# Properties predicted by machine learning for known or invented materials (not first-principles results)

Task: estimate the ML-DFT (r2SCAN) result for TiZrHf4Sr6N12 in P-4.
Answer: ΔHf (incl. SOC) -1.57 eV/atom